{"compound": "crystalline HfAlN2 gate on amorphous ZrO2", "method": "ML-DFT (r2SCAN)", "remark": "a learned potential made the glass; this method failed a lab check", "effective work function of the metal on the dielectric [eV]": 3.60}
{"compound": "largely disordered Ca3Nb gate on amorphous Al2O3, with 4.5 interfacial O atoms per nm²", "method": "ML-DFT (r2SCAN)", "remark": "a learned potential made the glass; this method failed a lab check", "effective work function of the metal on the dielectric [eV]": 3.15}
{"compound": "crystalline Ti3Pt gate on amorphous HfSiO4", "method": "ML-DFT (r2SCAN)", "remark": "a learned potential made the glass; this method failed a lab check", "effective work function of the metal on the dielectric [eV]": 4.05}
{"compound": "TcSi gate on amorphous SiO2", "method": "ML-DFT (r2SCAN)", "remark": "a learned potential made the glass; this method failed a lab check", "effective work function of the metal on the dielectric [eV]": 4.38}
{"compound": "Mg3Au gate on amorphous ZrO2, with 7 interfacial O atoms per nm²", "method": "ML-DFT (r2SCAN)", "remark": "a learned potential made the glass; this method failed a lab check", "effective work function of the metal on the dielectric [eV]": 3.63}
{"compound": "MoRe gate on amorphous SiO2", "method": "ML-DFT (r2SCAN)", "remark": "a learned potential made the glass; this method failed a lab check", "effective work function of the metal on the dielectric [eV]": 4.03}
{"compound": "crystalline WTaC2 gate on amorphous ZrO2", "method": "ML-DFT (r2SCAN)", "remark": "a learned potential made the glass; this method failed a lab check", "effective work function of the metal on the dielectric [eV]": 4.01}
{"compound": "crystalline WZr gate on amorphous ZrO2", "method": "ML-DFT (r2SCAN)", "remark": "a learned potential made the glass; this method failed a lab check", "effective work function of the metal on the dielectric [eV]": 3.65}
{"compound": "crystalline TaWC2 gate on amorphous ZrO2", "method": "ML-DFT (r2SCAN)", "remark": "a learned potential made the glass; this method failed a lab check", "effective work function of the metal on the dielectric [eV]": 4.01}
{"compound": "ScTi gate on amorphous HfO2", "method": "ML-DFT (r2SCAN)", "remark": "a learned potential made the glass; this method failed a lab check", "effective work function of the metal on the dielectric [eV]": 3.38}
{"compound": "Lu3Si gate on amorphous HfO2, with 4.5 interfacial O atoms per nm²", "method": "ML-DFT (r2SCAN)", "remark": "a learned potential made the glass; this method failed a lab check", "effective work function of the metal on the dielectric [eV]": 3.35}
{"compound": "Sb3Pb gate on amorphous Al2O3", "method": "ML-DFT (r2SCAN)", "remark": "a learned potential made the glass; this method failed a lab check", "effective work function of the metal on the dielectric [eV]": 4.34}
{"compound": "largely disordered LaTa gate on amorphous HfO2", "method": "ML-DFT (r2SCAN)", "remark": "a learned potential made the glass; this method failed a lab check", "effective work function of the metal on the dielectric [eV]": 3.35}
{"compound": "crystalline IrRu gate on amorphous HfSiO4", "method": "ML-DFT (r2SCAN)", "remark": "a learned potential made the glass; this method failed a lab check", "effective work function of the metal on the dielectric [eV]": 5.11}
{"compound": "crystalline Pt gate on amorphous SiO2", "method": "ML-DFT (r2SCAN)", "remark": "a learned potential made the glass; this method failed a lab check", "effective work function of the metal on the dielectric [eV]": 5.38}
{"compound": "Ag3Sr gate on amorphous Al2O3, with 7 interfacial O atoms per nm²", "method": "ML-DFT (r2SCAN)", "remark": "a learned potential made the glass; this method failed a lab check", "effective work function of the metal on the dielectric [eV]": 4.37}